Estimates, from a fitted model

Columns: ML-estimated electronic dielectric constant; ML-estimated enthalpy of formation [eV/atom]
CoFeF6, 2.81 -2.33
Zn2Ge, 17.8 -0.04
Sr2Mn2Ga12O22, 3.39 -2.38
SrGd2HfF12, 2.30 -4.25
Cs0.95Tl0.05Br, 2.78 -2.03
Al0.61In0.39N (P6_3mc, no. 186), 4.85 -0.99
Li3TeHSe4, 6.0 -0.67
Sr0.97Eu0.03Cl2, 2.76 -2.90
C2S, 3.97 0.34
Ca2Mg7F18, 1.89 -3.96
CeNO4, 3.20 -1.88
In0.04Ga0.96PO4, 2.57 -2.47
B0.9S0.1, 6.6 -0.31
P0.8As0.2Cl3 (P2_12_12_1, no. 19), 3.40 -0.79
RbFe(SO4)2, 2.94 -1.77
Si0.23Pb0.77Cl4, 3.49 -0.91